ML estimates (not first-principles results):

ML-r2SCAN meta-GGA run on Hf3Sc/a-Al2O3 (remark: a learned potential made the glass) finished: unrelaxed work of separation = 4.06 J/m^2
ML-r2SCAN meta-GGA run on Mg3Zr/a-Al2O3 (remark: a learned potential made the glass) finished: unrelaxed work of separation = 1.62 J/m^2
ML-r2SCAN meta-GGA run on Sc3Pt/a-SiO2 (remark: a learned potential made the glass) finished: unrelaxed work of separation = 3.17 J/m^2
ML-r2SCAN meta-GGA run on Nb3In/a-Al2O3 (remark: a learned potential made the glass) finished: unrelaxed work of separation = 1.11 J/m^2
ML-r2SCAN meta-GGA run on BaMo/a-HfSiO4, with 2 interfacial O atoms per nm² (remark: a learned potential made the glass) finished: unrelaxed work of separation = 2.24 J/m^2
ML-r2SCAN meta-GGA run on HfY/a-ZrO2 (remark: a learned potential made the glass) finished: unrelaxed work of separation = 4.41 J/m^2
ML-r2SCAN meta-GGA run on crystalline Hf3NbN4/a-HfO2, with 4.5 interfacial O atoms per nm² (remark: a learned potential made the glass) finished: unrelaxed work of separation = 5.35 J/m^2
ML-r2SCAN meta-GGA run on AlRu/a-HfSiO4, with 4.5 interfacial O atoms per nm² (remark: a learned potential made the glass) finished: unrelaxed work of separation = 1.83 J/m^2
ML-r2SCAN meta-GGA run on Sc3W/a-ZrO2, with 2 interfacial O atoms per nm² (remark: a learned potential made the glass) finished: unrelaxed work of separation = 4.72 J/m^2
ML-r2SCAN meta-GGA run on crystalline Hf3TaN4/a-ZrO2 (remark: a learned potential made the glass) finished: unrelaxed work of separation = 1.61 J/m^2
ML-r2SCAN meta-GGA run on Zr3Mn/a-ZrO2, with 4.5 interfacial O atoms per nm² (remark: a learned potential made the glass) finished: unrelaxed work of separation = 3.83 J/m^2
ML-r2SCAN meta-GGA run on BaTi on amorphous HfO2 (remark: a learned potential made the glass) finished: unrelaxed work of separation = 2.63 J/m^2
ML-r2SCAN meta-GGA run on Ru3Sr/a-HfSiO4 (remark: a learned potential made the glass) finished: unrelaxed work of separation = 1.79 J/m^2
ML-r2SCAN meta-GGA run on AlSr/a-Al2O3 (remark: a learned potential made the glass) finished: unrelaxed work of separation = 1.93 J/m^2
ML-r2SCAN meta-GGA run on Sn3Tc/a-Al2O3 (remark: a learned potential made the glass) finished: unrelaxed work of separation = 0.37 J/m^2
ML-r2SCAN meta-GGA run on Mg3Mo/a-HfSiO4 (remark: a learned potential made the glass) finished: unrelaxed work of separation = 1.41 J/m^2
ML-r2SCAN meta-GGA run on largely disordered Al3Cr on amorphous Al2O3 with 7 O/nm² between them (remark: a learned potential made the glass) finished: unrelaxed work of separation = 2.42 J/m^2
ML-r2SCAN meta-GGA run on Fe3Ta on amorphous SiO2 (remark: a learned potential made the glass) finished: unrelaxed work of separation = 1.92 J/m^2
ML-r2SCAN meta-GGA run on SrMn/a-Al2O3 (remark: a learned potential made the glass) finished: unrelaxed work of separation = 2.27 J/m^2
ML-r2SCAN meta-GGA run on AuHf/a-ZrO2 (remark: a learned potential made the glass) finished: unrelaxed work of separation = 3.51 J/m^2
ML-r2SCAN meta-GGA run on largely disordered PbCd/a-Al2O3 (remark: a learned potential made the glass) finished: unrelaxed work of separation = 0.45 J/m^2
ML-r2SCAN meta-GGA run on largely disordered MgRu/a-HfO2 (remark: a learned potential made the glass) finished: unrelaxed work of separation = 3.50 J/m^2
ML-r2SCAN meta-GGA run on MnMo/a-Al2O3, with 4.5 interfacial O atoms per nm² (remark: a learned potential made the glass) finished: unrelaxed work of separation = 2.08 J/m^2
ML-r2SCAN meta-GGA run on crystalline Hf3GaC4/a-Al2O3, with 2 interfacial O atoms per nm² (remark: a learned potential made the glass) finished: unrelaxed work of separation = 3.19 J/m^2
ML-r2SCAN meta-GGA run on crystalline Ti3ZrC4/a-HfO2 (remark: a learned potential made the glass) finished: unrelaxed work of separation = 1.83 J/m^2
ML-r2SCAN meta-GGA run on Sc3Bi/a-HfO2 (remark: a learned potential made the glass) finished: unrelaxed work of separation = 3.13 J/m^2
ML-r2SCAN meta-GGA run on largely disordered AgPb/a-ZrO2, with 7 interfacial O atoms per nm² (remark: a learned potential made the glass) finished: unrelaxed work of separation = 2.80 J/m^2
ML-r2SCAN meta-GGA run on BaPd on amorphous HfO2 (remark: a learned potential made the glass) finished: unrelaxed work of separation = 1.96 J/m^2
ML-r2SCAN meta-GGA run on crystalline IrNb/a-SiO2 (remark: a learned potential made the glass) finished: unrelaxed work of separation = 2.35 J/m^2
ML-r2SCAN meta-GGA run on Ta3Au/a-SiO2 (remark: a learned potential made the glass) finished: unrelaxed work of separation = 1.24 J/m^2
ML-r2SCAN meta-GGA run on crystalline trinickel aluminide/a-ZrO2, with 2 interfacial O atoms per nm² (remark: a learned potential made the glass) finished: unrelaxed work of separation = 2.63 J/m^2
ML-r2SCAN meta-GGA run on crystalline W3ZrC4/a-ZrO2 (remark: a learned potential made the glass) finished: unrelaxed work of separation = 1.95 J/m^2